Throughout this document, values are a machine-learned model's estimates of what the named functional would produce, not calculations or measurements. Some random noise has been added.

The ML-predicted r2SCAN result for the interface segregation energy of Sn at a site normally held by Si at the interface between amorphous Zn0.7Zr0.3O1.3 and Si(001) (remark: an idealized interface; a learned potential made the glass) is about -0.1 eV.
The predicted segregation energy (dopant energy at the best interface site minus that inside the semiconductor) for the HfGe/Si(111) heterointerface hosting one H atom in an interstitial position (remark: an idealized interface), using ML-predicted r2SCAN, is about -1.27 eV.
In ML-predicted r2SCAN, the dopant segregation energy (best interface site relative to the semiconductor interior, negative if the interface is preferred) associated with Ta at an interstitial site at the interface between Mo and Si(001) (remark: an idealized interface) is -2.7 eV.
Checked the ML-predicted r2SCAN energy of segregation (dopant at the optimal interface site minus dopant in the semiconductor) for one Te atom in place of a host Si atom at the interface of Si(111) with an overlayer of W5Si3 (remark: an idealized interface) and got about -1.3 eV.
The interface segregation energy obtained with ML-predicted r2SCAN for an extra B atom between lattice sites at the boundary between Si(001) and a film of Cr3Si (remark: an idealized interface) is -1.6 eV.
Question: For one Co atom in an interstitial position at the interface of Sc3In on Si(110) (remark: an idealized interface), what is the solute segregation energy (energy with the dopant at its preferred interface site less that with it in the semiconductor) in ML-predicted r2SCAN? Answer: about -2.1 eV.
[ML-predicted r2SCAN] The interfacial segregation energy for Mg at a site normally held by Si at the boundary between Si(110) and a film of Pd (remark: an idealized interface) is -2.9 eV.
The predicted energy of segregation (dopant at the optimal interface site minus dopant in the semiconductor) for Be at a site normally held by Si at the interface of Si(001) with an overlayer of V3Ge (relaxed from COD 1538974) (remark: an idealized interface), using ML-predicted r2SCAN, is -2.2 eV.
The predicted minimum segregation energy (interface minus semiconductor interior, at the most favourable site) for the In (body-centred tetragonal)/Ge(111) interface with the B_Ge substitutional defect (remark: an idealized interface), using ML-predicted r2SCAN, is 0.1 eV.
Turning to the Te-on-Si substitution at the Si(110) face beneath a layer of Lu (remark: an idealized interface), the ML-predicted r2SCAN segregation energy per atom (most stable interface position minus a position inside the semiconductor) amounts to -1.79 eV.
Based on ML-predicted r2SCAN, the segregation energy (negative when the best interface site is more stable than a site inside the semiconductor) for H at an interstitial site at the V3Ge (relaxed from COD 1538974)/Ge(110) interface (remark: an idealized interface) is estimated at about -2.0 eV.
Density functional theory with ML-predicted r2SCAN puts the interface segregation energy (lowest-energy interface site minus semiconductor bulk site) for Ag at an interstitial site at the VGe2/Si(111) interface (remark: an idealized interface) at about -2.1 eV.
The ML-predicted r2SCAN prediction for the interface segregation energy of substitutional Zn on the Si site at the interface of SiGe(001) with an overlayer of Cr3Ge (A15) (remark: an idealized interface) is -1.2 eV.
Going by ML-predicted r2SCAN, the interface segregation energy for an interstitial C atom sitting between the Pd film and the Ge(001) surface (remark: an idealized interface) should be -1.9 eV.
For the Al-on-Si substitution at the interface of Si(001) with an overlayer of La5Si3 (relaxed from COD 1531377) (remark: an idealized interface), the minimum segregation energy (interface minus semiconductor interior, at the most favourable site) at the ML-predicted r2SCAN level of theory is -0.8 eV.
What does ML-predicted r2SCAN give for the segregation energy (final minus initial energy as the dopant leaves the semiconductor interior for the best interface site) of an extra Cr atom between lattice sites at the boundary between Si(001) and a film of ScGe (remark: an idealized interface)? about -1.9 eV.
